Approximate values: calculated results with some random noise added.

Evaluating the ΔE for solute transfer (bulk GaN → bulk AlN) for interstitial Cu at the AlN/GaN(0001) interface (2D concentration of 2.85×10¹⁴ atoms per cm²) with approximate DFT-HSE06 gives about 0.72 eV.
Going by approximate DFT-HSE06, the dopant energy difference (Si<sub>0.5</sub>Ge<sub>0.5</sub> interior minus Si interior) for Si<sub>0.5</sub>Ge<sub>0.5</sub> on (001) Si with Se substitution for either Ge or Si at the interface (2D concentration of 1.69×10¹⁴ atoms per cm²) (remark: the alloy is an ordered stand-in) should be about -0.01 eV.
Checked the approximate DFT-HSE06 dopant energy difference (Si<sub>0.75</sub>Ge<sub>0.25</sub> interior minus Si interior) for Si<sub>0.75</sub>Ge<sub>0.25</sub> on (110) Si with S substitution for either Ge or Si at the interface (2D concentration of 1.19×10¹⁴ atoms per cm²) (remark: the alloy is an ordered stand-in) and got about -0.19 eV.
We consider substitutional C on Ge or Si sites at the Ge/Si<sub>0.25</sub>Ge<sub>0.75</sub>(001) interface (2D concentration of 1.59×10¹⁴ atoms per cm²) (remark: the alloy is an ordered stand-in), for which the approximate DFT-r2SCAN partition energy ΔE (in Ge − in Si<sub>0.25</sub>Ge<sub>0.75</sub>) is about 0.21 eV.
The ΔE for solute transfer (bulk GaN → bulk AlN) obtained with approximate DFT-r2SCAN for interstitial Cu at the AlN/GaN(0001) interface (2D concentration of 2.85×10¹⁴ atoms per cm²) is about 0.79 eV.
Applied to Si<sub>0.5</sub>Ge<sub>0.5</sub> on (111) Si with Mg substitution for either Ge or Si at the interface (2D concentration of 1.95×10¹⁴ atoms per cm²) (remark: the alloy is an ordered stand-in), approximate DFT-r2SCAN gives the dopant energy difference (Si<sub>0.5</sub>Ge<sub>0.5</sub> interior minus Si interior) as about -0.57 eV.
Estimated partition energy ΔE (in Ge − in Si<sub>0.25</sub>Ge<sub>0.75</sub>) for substitutional In on Ge or Si sites at the Ge/Si<sub>0.25</sub>Ge<sub>0.75</sub>(001) interface (2D concentration of 1.59×10¹⁴ atoms per cm²) (remark: the alloy is an ordered stand-in) (approximate DFT-HSE06): -0.3 eV.
This section concerns C_Ge or C_Si at the Ge/Si(111) interface (2D concentration of 1.95×10¹⁴ atoms per cm²), whose solute energy difference (germanium interior minus silicon interior) in approximate DFT-r2SCAN is about 0.2 eV.
If approximate DFT-r2SCAN is used for Te in place of Ge or Si at the interface of Ge on Si(001) (1.69×10¹⁴ per cm²), the resulting solute energy difference (germanium interior minus silicon interior) is about 0.10 eV.
